Estimates, from a fitted model

For each compound: ML-estimated volume per atom [Å^3]; ML-estimated bulk modulus B [gigapascals]; ML-estimated highest zone-centre phonon frequency [cm⁻¹]; ML-estimated Young's modulus [GPa]
AgNa₂AuO₂ = 17.51 45 590 46
Ca₂NdO₅ = 13.90 110 730 130
KMoO₈Se₂ = 15.23 29 970 48
DyFe₄N₃O₁₂ = 10.81 140 1000 140
Mo₃H₉Au₃N₄O₄ = 11.64 39 2500 46
AgH₈NCl₂O₃ = 10.72 23 3100 21
YNiGe₂ = 17.49 110 270 120
CeAs₂H₂O₆ = 13.51 44 1800 58
Ag₀.₉₈Li₀.₀₂H₆C₆NO₂ = 10.06 17 3300 20
CsMg₁₃ = 26.7 29 290 45
TlAuI4 = 37.2 16 180 19
AgSbI₆C₄N₂F₆ = 25.0 11 1600 13
La₄W₆O₁₉ = 12.90 140 770 170
TiSnMo₃Pt = 16.39 210 280 220
Cd₂Si₂SbAs₃ = 24.8 68 390 78
LiNaNb₂O₆ = 11.33 110 870 140
H₃O₃Au₂ [#134] = 11.41 43 2800 36
LiHf2CoF11 = 13.27 53 700 78
Cu2RuS4 = 17.77 72 420 68
AsCl₄F [#82] = 26.7 7.3 630 11
KCaInF₆ = 16.27 37 530 47
Si₅H₆Li₄O₂Cl₁₀ = 20.1 11 1900 15
Mn7S6 = 18.93 59 310 72
YPbAg = 24.3 68 160 100
Na₃K₃Cr₂F₁₂ [#230] = 14.50 46 570 56
CsMoNbO₆ = 16.47 57 1000 79
KNi₂As₃O₁₀ = 13.38 64 960 90
Tb₃Ga₅S₁₂ [#11] = 21.6 64 400 77
TmAlIr = 18.44 140 330 130
Ca₆Gd₄In₄Ge₄B = 25.7 56 320 90
ZnH₆C₂SeNCl = 12.27 15 3000 20
RuP₃SiS₁₁ = 24.0 19 690 31